ML estimates for materials that may not exist (not calculations).

magnesium sulfide (100) with a zirconium nitride (100) overlayer; ML-r2SCAN+rVV10 with HSE06 band edges (remark: this method failed a lab check); p-SBH: 3.40 eV
trigonal La4InCo16As (P3m1); ML-DFT-r2SCAN; density ρ: 8.04 g cm⁻³
orthorhombic Lu4O3N2 (Cmcm), neutral nitrogen vacancy; ML-DFT-r2SCAN; change in net spin moment caused by a single vacancy: 0.011 Bohr magnetons
hexagonal ScCo4In (P6_3mc); ML-DFT-r2SCAN; interband imaginary permittivity ε″ at 0.75 eV: 56
tetragonal CaCoNiGe2 (I-4m2); ML-DFT-r2SCAN; incompressibility K: 93 GPa
EuZn3Ga15Sn (Pm-3m); ML-DFT-r2SCAN; C12: 51 GPa
orthorhombic Ga8PdIn2 (Immm); ML-DFT-r2SCAN; RMS Fermi velocity: 10.0 ×10⁵ m/s
hexagonal CeScNi4 (P6_3/mmc); ML-DFT-r2SCAN; localised surface plasmon Q factor (−ε_1/ε_2) for 633 nm light: 0.09
triclinic Ba4Sr2P3S6O6 (P-1); ML-r2SCAN and r2SCAN+rVV10; below-gap reflectance: 0.109
Li8SiO6 (R-3); ML-r2SCAN shifted to the HSE06 gap; α_direct at λ = 589 nm: 0.0 per μm
tetragonal HfCu2Si2 (P4/nmm); ML-DFT-r2SCAN; reflectance at 633 nm: 55.4 %
CoAl4La2O10 (P21/c); ML-r2SCAN+U; lattice vibrational free energy at 50 K: 75.6 meV/atom